Fm$\bar{3}$m Al(111)/Cmcm SnSe(010) by ML-r²SCAN+rVV10 with HSE06 band edges (remark: this method failed a lab check) => electron barrier height 0.1 eV
P63/mmc Ti2AlN(0001) on P-3m1 SrZn2As2(0001) by ML-r²SCAN+rVV10 with HSE06 band edges (remark: this method failed a lab check) => electron barrier height 0.3 eV